ML-r²SCAN gives YZrIn8NiPd [Cmcm] an unscreened Drude plasma energy of 4.01 eV.
ML-r²SCAN predicts that PtH2Ge5 [Immm] has an imaginary part of the dielectric constant due to interband transitions at 3 eV of 16.2.
ML-r2SCAN+SOC predicts that Fr$_2$In$_4$S$_7$ [P2$_1$/c] has a spin-splitting parameter α of the conduction band of 0.0000 eV Å.
ML-r²SCAN predicts that Ti2ReCo [Fm-3m] has a volume of 14.0 A^3/atom.
ML-r²SCAN predicts that Nb$_2$La$_6$P [Fm-3m] has an imaginary part of the dielectric constant due to interband transitions at 0.75 eV of 65.
ML-r2SCAN+SOC gives Cs3KNa2Bi2 [P3m1] a r2SCAN band gap with spin-orbit coupling of 0.11 eV.
ML-r2SCAN+U gives CsNiFeF$_6$ [Imma] a volume of 15.5 A^3/atom.
ML-r²SCAN gives HfZr$_2$Ti$_{12}$Ge$_{15}$ [R-3m] an imaginary part of the dielectric constant due to interband transitions at 0.5 eV of 61.
ML-r2SCAN+rVV10 predicts that InGa7Bi10 [Imm2] has an imaginary part of the dielectric constant due to interband transitions at 0.75 eV of 76.
ML-r2SCAN+rVV10 gives the Bi$_2$SbTe$_3$(0001) surface [P-3m1] a direction-averaged surface stress (tensile positive) of 0.19 N/m.
ML-r²SCAN predicts that V$_3$Nb$_4$Co$_6$ [R-3m] has a B/G of 2.09.
ML-r²SCAN gives Y7Al2Au2 [Imm2] an atomization energy per atom with SOC of 4.40 eV/atom.